formula, functional, remark, estimated Tauc optical gap [eV]
amorphous Hf26.2Al6.2Nb4O47N16.5, ML-r2SCAN with HSE06's shift, a learned potential made the glass; this method failed a lab check, 3.5